Output of a DFT surrogate:

formula & symmetry & case & functional & remark & result \\
\hline
Cs6V2O7(O2) & P21 & - & ML-HSE & - & estimated band gap E$_{g}$ 3.86 eV \\
CdZr/SiO$_{2}$ & - & - & ML-r²SCAN & a learned potential made the glass & unrelaxed W$_{sep}$ 0.54 J/m² \\
amorphous aluminum silicon boron zinc oxynitride (Si/(Al+Si+B+Zn) = 0.3, B/(Al+Si+B+Zn) = 0.21, Zn/(Al+Si+B+Zn) = 0.12, N/(N+O) = 0.08) & - & - & ML-r2SCAN+rVV10 & a learned potential made the glass & modulus of elasticity in tension 90 GPa \\
GaAl4N5 & Pmmm & (001) surface & ML-r²SCAN & - & r²SCAN adsorption energy of N 1.76 eV \\
Hf2Ga & I4/mcm & (211) surface & ML-GGA-PBEsol & - & WF 4.24 eV \\
amorphous silicon calcium oxynitride (Ca/(Si+Ca) = 0.41, N/(N+O) = 0.39) & - & - & ML-r2SCAN+rVV10 & a learned potential made the glass & mass density ρ$_{m}$ 2.88 g/cm³ \\
Li$_{2}$Y$_{2}$Ni$_{2}$Mo$_{9}$O$_{24}$ & #166 & - & ML-r2SCAN+rVV10 & - & estimated band gap E$_{g}$ 0.61 eV \\
Ti-Pd-Pt compound Ti$_{2}$Pd$_{3}$Pt$_{3}$ & #174 & - & ML-r²SCAN & - & B$_{0}$ 224 GPa \\
Sr$_{2}$ZrPb$_{3}$SeO$_{6}$ & #2 & - & ML-r²SCAN & - & clamped-ion permittivity ε$_{∞}$ computed with the r2SCAN functional 5.64 \\
amorphous Ta47Si39Y14 oxynitride with 36% N & - & - & ML-HSE & a learned potential made the glass & estimated band gap E$_{g}$ including band-tail states 3.44 eV \\
HgGa$_{4}$P$_{4}$Se & #5 & Se-on-Ga antisite defect (Se$_{Ga}$), in the growth that favours it most & ML-r2SCAN+rVV10 with HSE06 band edges & further charges may be stable & formation energy with the Fermi level at midgap 2.87 eV \\
Gd2PuO6 & Immm & - & ML-r²SCAN & - & estimated band gap E$_{g}$ 0.08 eV \\
copper indium tin sulfide CuInSn$_{3}$S$_{8}$ & #160 & - & ML-r2SCAN+rVV10 & - & valence-band hole effective mass 1.48 m₀ \\
amorphous Sn23Se77 & - & - & ML-r²SCAN & a learned potential made the glass & static dielectric constant 12.2 \\
germanium(IV) oxide & #14 & Ge-on-O antisite defect (Ge$_{O}$), in the growth that favours it most & ML-r2SCAN+rVV10 with HSE06 band edges & further charges may be stable & formation energy with the Fermi level at midgap 3.67 eV \\
Nb2Cr7Bi7O26 & P21/c & - & ML-r²SCAN & - & B$_{0}$ 163 GPa \\
AlO(NO$_{3}$) & #216 & - & ML-r2SCAN and HSE06 & - & total (electronic + ionic) dielectric constant 3.62 \\
Ir$_{6}$C$_{2}$Bi$_{3}$ & #33 & - & ML-r²SCAN & - & plasma energy ħω_p 2.65 eV \\
lanthanum tungsten iron boride La$_{3}$WFe$_{2}$B$_{12}$ & #65 & (011) face & ML-r²SCAN & - & WF 3.52 eV \\
Ho6MnRuC4O4 & C2/m & - & ML-r²SCAN & - & intrinsic resistivity at 300 K 97 μΩ cm \\
magnesium yttrium zirconium nitride MgYZrN$_{3}$ & #151 & neutral N vacancy (V$_{N}$), N-rich & ML-r²SCAN & - & ΔE$_{f}$ 3.48 eV \\
Ga1 Nb1 O5 Sb1 & C2, no. 5 & - & ML-r²SCAN & - & intrinsic resistivity at 300 K 80 μΩ cm \\
Ca-Au-Ga compound CaAuGa$_{2}$ & #63 & - & ML-r²SCAN & - & plasma energy ħω_p 4.80 eV \\
Sr-In-Ag-Pt compound Sr$_{8}$In$_{5}$Ag$_{14}$Pt$_{2}$ & #1 & - & ML-r²SCAN & - & shear elastic modulus 18.4 GPa \\
Bi$_{2}$O$_{3}$(010) (bismite structure)–Ni(111) interface & - & - & ML-r2SCAN+rVV10 with HSE06 band edges & - & n-type SBH 1.27 eV \\
CaHg2Se3 & Imm2 & - & ML-evGW0 & - & estimated band gap E$_{g}$ 1.49 eV \\
yttrium aluminum vanadium oxide Y$_{2}$AlVO$_{6}$ & #14 & neutral O vacancy (Vac$_{O}$), O-rich & ML-r²SCAN & - & ΔE$_{f}$ 6.37 eV \\
amorphous Mo67Al20Hf13 oxide & - & - & ML-r2SCAN with HSE06's shift & a learned potential made the glass; this method failed a lab check & estimated optical gap E$_{opt}$ from Tauc extrapolation 4.07 eV \\
ZnBeSe2 & P3m1 & - & ML-r²SCAN & - & estimated band gap E$_{g}$ 2.80 eV \\
RbAl$_{16}$Cu$_{7}$Au$_{8}$Se$_{32}$ & #121 & - & ML-r²SCAN & - & valence-band hole effective mass 1.73 m₀ \\
Nd2SnS4 & I-42d & Sr on Nd's site, in the growth that favours it most & ML-r2SCAN with HSE06 band edges & further charges may be stable & formation energy with the Fermi level at midgap -0.04 eV \\
strontium tungsten oxide Sr$_{3}$W$_{2}$O$_{9}$ & #167 & W-site Ta (Ta$_{W}$), in the growth that favours it most & ML-r2SCAN with HSE06 band edges & further charges may be stable & formation energy with the Fermi level at midgap 0.28 eV \\